Surrogate-model predictions

| crystal | theory | remark | ideal work of separation [J/m²] |
|---|---|---|---|
| Pd3Sn(110) on a lithium orthoniobate (110) substrate | ML-r²SCAN+rVV10 | this method failed a lab check: work of separation | 0.99 |
| I4/mmm VNi3(101) on P42/mmc PtS(110) | ML-r²SCAN+rVV10 | this method failed a lab check: work of separation | 3.93 |
| vanadium diboride (10-12) on a Ba2ZnN2(001) substrate | ML-r²SCAN+rVV10 | this method failed a lab check: work of separation | 1.78 |
| ZrIr3(111) on a ruthenium aluminide (100) substrate | ML-r²SCAN+rVV10 | - | 4.98 |
| zirconium(0001) bonded to corundum-type indium oxide (0001) | ML-r²SCAN+rVV10 | this method failed a lab check: a work of adhesion's change between two substrates | 3.21 |
| InGaAs2(100) [zincblende (110)] on a silica(100) (I-42d) substrate | ML-r²SCAN+rVV10 | - | 1.09 |
| cubic tantalum nitride (100) on a BaCu2Se2(001) substrate | ML-r²SCAN+rVV10 | this method failed a lab check: work of separation | 1.8 |
| cubic carbon(111) on a cubic germanium telluride (100) substrate | ML-r²SCAN+rVV10 | - | 3.03 |
| hafnium nitride (100) on a tungsten carbide (10-10) substrate | ML-r²SCAN+rVV10 | - | 3.55 |
| ErMg(100) on a strontium hafnate (010) substrate | ML-r²SCAN+rVV10 | this method failed a lab check: work of separation | 2.02 |
| strontium(0001) on a tin selenide (010) (Cmcm) substrate | ML-r²SCAN+rVV10 | this method failed a lab check: work of separation | 1.09 |
| YZn(110) on a zinc-blende boron nitride (100) substrate | ML-r²SCAN+rVV10 | this method failed a lab check: work of separation | 2.97 |
| P63/m Nb3Se4(10-10) on P63/mmc MnBi(10-10) | ML-r²SCAN+rVV10 | - | 0.91 |
| VRh3(100) on a HfMo2(100) substrate | ML-r²SCAN+rVV10 | - | 5.38 |
| P63/mmc Ti(0001) on P-3m1 HfSe2(0001) | ML-r²SCAN+rVV10 | this method failed a lab check: work of separation | 1.76 |
| pentatungsten trisilicide (101) on a platinum tetrafluoride (010) substrate | ML-r²SCAN+rVV10 | this method failed a lab check: work of separation | 4.52 |
| trivanadium silicide (110) on an iridium oxide (100) substrate | ML-r²SCAN+rVV10 | - | 7.23 |
| Pd5B2(100) on a sodium(110) substrate | ML-r²SCAN+rVV10 | - | 1.82 |
| Im-3m Ir3Ge7(110) on F-43m TiPtGe(110) | ML-r²SCAN+rVV10 | this method failed a lab check: work of separation | 3.03 |
| triiron silicide (100) on a CuAu(001) substrate | ML-r²SCAN+rVV10 | - | 4.25 |
| Pna21 BiInO3(100) on F-43m CdS(110) | ML-r²SCAN+rVV10 | - | 1.01 |
| pentatantalum trisilicide (110) on a MgAl2Se4(0001) substrate | ML-r²SCAN+rVV10 | this method failed a lab check: work of separation | 0.76 |
| indium(101) bonded to Ti-terminated Ti2GaC(0001) | ML-r²SCAN+rVV10 | this method has passed no lab check, and failed one on pairs that react | 3.19 |
| rhodium(001) bonded to rhenium trioxide (110) | ML-r²SCAN+rVV10 | this method has passed no lab check, and failed one on pairs that react | 1.38 |
| Pt2Si3(10-10) on a silver subfluoride (01-11) substrate | ML-r²SCAN+rVV10 | - | 1.86 |
| Y5Ge3(10-10) on a FeAl6(100) substrate | ML-r²SCAN+rVV10 | - | 2.63 |
| IrGe(001) on a LaCu2(0001) substrate | ML-r²SCAN+rVV10 | - | 2.79 |
| P63/mmc Ti2AlC(0001) on Im-3m Cs(111) | ML-r²SCAN+rVV10 | - | 0.75 |
| Pna21 ZnGeN2(100) on P-3m1 CaCd2P2(10-11) | ML-r²SCAN+rVV10 | - | 1.15 |
| strontium(10-10) on a barium ditelluride (100) substrate | ML-r²SCAN+rVV10 | this method failed a lab check: work of separation | 2.4 |
| magnesium(0001) on a MgSe2(100) substrate | ML-r²SCAN+rVV10 | this method failed a lab check: work of separation | 2.36 |
| I4/mcm Mo5Si3(100) on I4/mmm HfH2(112) | ML-r²SCAN+rVV10 | - | 3.36 |